Estimates for ideal, clean interfaces

Calculations on ZnS (100) [F4̄3m] deposited on NaLuS₂ (101̄4) [R3̄m] with ML-r2SCAN+rVV10 yield an ideal work of separation of 0.95 J/m2.

With ML-r2SCAN+rVV10, we obtain for LaCrO₃ (001) [Pnma] deposited on BaTiO₃ (110) [P4mm] an ideal work of separation of 3.12 J/m2.

Calculations on NbGe₂ (101̄1) [P6₂22] deposited on Nb₃Te₄ (101̄0) [P6₃/m] with ML-r2SCAN+rVV10 yield an ideal work of separation of 1.38 J/m2.

Calculations on MgTe₂ (100) [Pa3̄] deposited on CaMoO₄ (112) [I4₁/a] with ML-r2SCAN+rVV10 yield an ideal work of separation of 0.6 J/m2.

Calculations on TiSi (001) [Pnma] deposited on TmTl (100) [Pm3̄m] with ML-r2SCAN+rVV10 yield an ideal work of separation of 2.71 J/m2.

With ML-r2SCAN+rVV10, we obtain for Al (111) [Fm3̄m] deposited on GeS (100) [Pnma] (remark: this method failed a lab check: work of separation) an ideal work of separation of 0.56 J/m2.

Calculations on YIr₂ (111) [Fd3̄m] deposited on K₂S (111) [Fm3̄m] with ML-r2SCAN+rVV10 (remark: this method failed a lab check: work of separation) yield an ideal work of separation of 1.46 J/m2.

With ML-r2SCAN+rVV10, we obtain for NbGe₂ (0001) [P6₂22] deposited on InP (111)A [F4̄3m] (remark: this method failed a lab check: work of separation) an ideal work of separation of 1.67 J/m2.